Surrogate-model predictions

surrogate HSE06 gives a W<sub>Ge</sub>-Va<sub>O</sub> pair in tetragonal GeO<sub>2</sub> (remark: shallow levels aren't counted) an ε(+2/+1) − E<sub>v</sub> of 2.47 eV.

ML-HSE06 predicts that a Cu<sub>Hf</sub>-Li<sub>i</sub> pair in monoclinic HfO<sub>2</sub> (remark: shallow levels aren't counted) has an ε(-1/-2) − E<sub>v</sub> of 2.74 eV.

ML-predicted HSE06 gives a Fe<sub>C</sub>-N<sub>i</sub> pair in 4H-SiC a binding energy of the complex for (Fe<sub>C</sub>-N<sub>i</sub>)<sup>+2</sup> from Fe<sub>C</sub><sup>+1</sup> + N<sub>i</sub><sup>+1</sup> (positive if bound) of 1.08 eV.

ML-predicted HSE06 predicts that an As<sub>N</sub>-Mn<sub>Al</sub> pair in wurtzite AlN (P6<sub>3</sub>mc) (remark: shallow levels aren't counted) has an ε(+1/0) − E<sub>v</sub> of 1.65 eV.

surrogate HSE06 predicts that a C<sub>N</sub>-La<sub>Ga</sub> pair in wurtzite GaN has a binding energy of the complex for E<sub>F</sub> = E<sub>v</sub> + E<sub>g</sub>/2 (positive if bound) of -0.35 eV.

ML-predicted HSE06 predicts that Br<sub>i</sub> migration in zinc-blende BN (F-43m) (q=-1) has a migration barrier of 2.62 eV.

surrogate HSE06 gives a Ga<sub>Ca</sub>-Cu<sub>i</sub> pair in fluorite CaF<sub>2</sub> (remark: shallow levels aren't counted) an ε(+2/0) − E<sub>v</sub> of 6.43 eV.

estimated HSE06 gives an Y<sub>Zr</sub>-O<sub>i</sub> pair in baddeleyite (ZrO<sub>2</sub>) a binding energy of the complex for (Y<sub>Zr</sub>-O<sub>i</sub>)<sup>+2</sup> from Y<sub>Zr</sub><sup>0</sup> + O<sub>i</sub><sup>+2</sup> (positive if bound) of 0.77 eV.